Estimated by a model fitted to DFT

Within ML-r2SCAN+rVV10, Pm-3m ThRh3(110) on C2/m CoGe(110) is found to have a work of separation of 4.11 J/m².